Rough figures, taken from calculations and perturbed at random

| crystal | symmetry | case | theory | remark | result |
|---|---|---|---|---|---|
| monoclinic HfO2 | P21/c | Sr on Hf's site next to Ti on Hf's site | approximate HSE06 | - | energy of the -2/-3 transition above the valence band top 4.71 eV |
| germanium | - | Al on Ge's site next to Ga on Ge's site | approximate HSE06 | Al_Ge–Ga_Ge(0) may not be converged; Al_Ge–Ga_Ge(-1) may not be converged | transition level above valence band (0/-1) 0.04 eV |
| bixbyite Sc2O3 | - | F on O's site next to Zr on Sc's site | approximate HSE06 | - | thermodynamic +1/0 level above the valence band 4.78 eV |
| Si-I | - | nearest-neighbour pair of a single Zn atom replacing Si and the Sb-on-Si substitution | approximate HSE06 | - | 0/-1 level relative to the VBM 0.65 eV |
| wurtzite GaN | - | Mg at a site normally held by Ga immediately neighbouring Zn at a site normally held by Ga | approximate HSE06 | - | transition level above valence band (-1/-2) 1.05 eV |
| monoclinic ZrO2 | - | Sc at a site normally held by Zr next to the O monovacancy | approximate HSE06 | - | transition level for 0/-1 relative to the VBM 4.21 eV |